Machine-learning estimates, not calculations

Crystal	Symmetry	Case	Method	Remark	(1+/0) donor level below the conduction band [eV]
monoclinic HfO2	P21/c	Y on Hf's site next to interstitial O	ML-predicted HSE	shallow levels aren't counted	4.49